Mg0.1875Zn0.8125O/Al0.5Ga0.5N, strained to GaN (0001); ML-HSE06 + spin-orbit coupling (remark: this method failed a lab check); VBM of Mg0.1875Zn0.8125O relative to Al0.5Ga0.5N 0.27 eV
Cmcm CaPtO3(010) on C2221 BaNb2O6(010); ML-r2SCAN+rVV10 with HSE06 band edges; VBM of CaPtO3 relative to BaNb2O6 1.68 eV
solid solution of mercury in tantalum at a temperature of 400 K; ML-r2SCAN meta-GGA; free energy of solute segregation to grain boundaries -0.53 eV
Sr3ZnSiGeP5 (Pmna); ML-HSE06 hybrid DFT; estimated band gap 0.34 eV